Properties predicted by machine learning for known or invented materials:

ML-r2SCAN meta-GGA run on NbSn₂ deposited on BeTe(001) finished: interfacial energy γ = 0.8 J m⁻²
ML-r2SCAN+rVV10 run on interface between Sb(0001) and LaAlO₃(10−14) (rhombohedral perovskite structure) (remark: this method failed a lab check) finished: work of separation (WoS) = 0.4 J m⁻²
ML-r2SCAN meta-GGA run on La3Ga2 in Imm2, (001) surface finished: surface formation energy = 0.7 J m⁻²
ML-r2SCAN meta-GGA run on amorphous Sn45Co31Ga24 oxide (remark: a learned potential made the glass) finished: static relative permittivity ε_r = 14
ML-r2SCAN with HSE06 band edges run on TiGa₃ deposited on Si(111), with segregated Er (remark: this method failed a lab check; 4f levels left out) finished: Schottky barrier Φ_n = 0.3 eV
ML-r2SCAN meta-GGA run on crystalline Hf₃MoC₄–a-Al₂O₃ interface (remark: a learned potential made the glass) finished: unrelaxed interfacial separation energy per unit area = 1.5 J m⁻²
ML-r2SCAN meta-GGA run on SbO(PO₄) in C2/c, no. 15, evaluated at temperature T = 300 K finished: isotopically pure κ_ph = 7 W/m-K
ML-r2SCAN meta-GGA run on Be₂Ir₉Zn in P4/mmm, no. 123, single Ir ↔ Zn site swap, charge: 0 finished: swap energy ΔE_swap for two nearby atoms = -0.3 eV
ML-r2SCAN meta-GGA run on Ta8BeGa3Ni4 in P21/m finished: ΔE_f = -0.3 eV/atom
ML-r2SCAN+rVV10 run on Ca₂₁.₁Nb₁₈.₇O₄₅.₂N₁₅.₁ glass (remark: a learned potential made the glass) finished: ΔE_form = -2.7 eV/atom
ML-r2SCAN+rVV10 with HSE06 band edges run on AlN(10-10) on top of GaP(110) finished: VBO (AlN − GaP) = -2.0 eV
ML-r2SCAN meta-GGA run on orthorhombic Pt₃Si, (301) surface plane finished: surface formation energy = 1.6 J m⁻²
ML-r2SCAN+rVV10 run on NiSi₂(111) with a PtS₂(0001) overlayer (remark: this method failed a lab check) finished: work of interfacial separation = 0.7 J m⁻²
ML-r2SCAN with HSE06 band edges run on Sr2SnO4 in Cmce, Li on Sr's site, in the growth that favours it most (remark: further charges may be stable) finished: ΔH_f (E_F = E_VBM + E_g/2) = 1.0 eV
ML-r2SCAN+rVV10 run on EuZn2Sb2 in P-3m1, (0001) surface finished: electron work function = 4.2 eV
ML-r2SCAN with HSE06 band edges run on Na₂CdSiO₄ in Pc, no. 7, P_O, growth conditions most conducive to defect formation (remark: further charges may be stable) finished: ΔH_f (E_F = E_VBM + E_g/2) = 3.8 eV
ML-r2SCAN+rVV10 with HSE06 band edges run on V₂O₅(001) covered by Al(100) (remark: this method failed a lab check) finished: Schottky barrier Φ_n = 0.2 eV
ML-r2SCAN meta-GGA run on crystalline TaWN₂–a-HfO₂ interface (remark: a learned potential made the glass; this method failed a lab check) finished: Φ_m,eff = 4.6 eV
ML-r2SCAN+rVV10 with HSE06 band edges run on Ar(111) covered by Rh(110) (remark: this method failed a lab check) finished: Schottky barrier Φ_n = 3.3 eV
ML-r2SCAN on a learned potential's paths run on Na₃LiNb₄O₁₂ in R-3, no. 148, Nbᵢ diffusion, ion charge: 2, path: the easiest finished: diffusion barrier = 1.7 eV
ML-HSE06 hybrid DFT run on K2Mo2O7 in C2/m finished: predicted bandgap = 5.3 eV
ML-r2SCAN meta-GGA run on Y4Ge2SeS in P2/m finished: electron-phonon resistivity at 300 K = 35 uOhm cm
ML-HSE06 hybrid DFT run on In2ZnO4 in P4/mmm finished: high-frequency relative permittivity = 4.0
ML-r2SCAN meta-GGA run on Sc₇NCl₁₂ in R-3, no. 148 finished: predicted bandgap = 0.0 eV
ML-r2SCAN+rVV10 run on CuTa₂Te₄ in Pm, no. 6, (121) surface plane finished: electron work function = 4.8 eV
ML-r2SCAN meta-GGA run on KZn₂Po₂ in P2₁/c, no. 14 finished: ΔE_f = -0.5 eV/atom
ML-r2SCAN with hybrid band edges run on amorphous Er2Zn2O5 on GaN (remark: a learned potential made the glass; this method failed a lab check; 4f levels left out) finished: conduction-edge offset (Er₂Zn₂O₅ relative to GaN) = 0.3 eV
ML-r2SCAN meta-GGA run on GdCuO₂ in P6₃/mmc, no. 194, (10-12) surface plane finished: surface formation energy = 1.1 J m⁻²
ML-r2SCAN, quasi-harmonic to first order run on IrAuZn2 in Cmmm finished: r²SCAN orientation-averaged coefficient of linear thermal expansion at 300 K = 13 10⁻⁶/K
ML-r2SCAN meta-GGA run on ScNbTaIn3 in Cm finished: shear modulus of elasticity = 53 GPa
ML-r2SCAN meta-GGA run on nickel-cobalt-silicon glass (58 at.% Ni, 6 at.% Co and 36 at.% Si) (remark: a learned potential made the glass) finished: mass density ρ_m = 7.2 g/cm^3
ML-r2SCAN+rVV10 run on amorphous Sb12In11Ge10Se67 (remark: a learned potential made the glass) finished: Young's modulus E = 20 GPa